Source of all values: a machine-learned model estimating the named method's output, not calculations or measurements. Some random noise has been added.

Turning to As on O's site next to interstitial Zr in MgO (Fm-3m), the ML-estimated HSE association energy for neutral defects (positive means attraction) amounts to 5.84 eV.
Method: ML-estimated HSE; property: pair stabilization energy (energy saved by combining two neutral defects into a neutral complex); structure: Se occupying one S site and one Mg atom in place of a host Mo atom side by side in ML MoS2; value: 0.56 eV.
The value we adopt for the ML-estimated HSE binding energy Eb (positive = bound) for neutral defects of a B–vacancy defect pair (B_i–V_Se) in 2H-WSe2 is 3.2 eV.
What does ML-estimated HSE give for the complex binding energy (neutral defects, energy released on pairing) of Co on B's site next to interstitial Mn in cubic BAs (F-43m)? about 1.7 eV.
If ML-estimated HSE is used for a vacancy–phosphorus defect pair (VN–PGa) in GaN (gallium(III) nitride), the resulting binding energy (positive if they attract) (between neutral defects) is about 0.52 eV.
Based on ML-estimated HSE, the binding energy Eb (positive = bound) for neutral pair from neutral constituents for the Ru-Te pair (Ru_i–Te_O) in ferroelectric orthorhombic HfO2 is estimated at about 0.4 eV.
For the binding energy (positive if they attract) (between neutral defects) for a Cl_P-N_P pair in GaP, the ML-estimated HSE value is 0.69 eV.
The ML-estimated HSE prediction for the binding energy (positive if they attract) (between neutral defects) of a nearest-neighbor La_Hf–Au_i pair in ordered Hf0.5Zr0.5O2 (Pc, long-range-ordered alloy) is about 1.7 eV.
Next is a Ti interstitial defect complexed with a H interstitial defect in B3 AlAs, where ML-estimated HSE puts the binding energy (positive if they attract) (between neutral defects) at 1.8 eV.
